Within ML-r2SCAN meta-GGA, the interface between Cu2As and β-Ga2O3(010) is found to have an energy per unit interface area of 1.4 J/m2.
the interface between Pd2Ga and BP(110) was studied in ML-r2SCAN meta-GGA, where its energy per unit interface area equals 1.8 J/m2.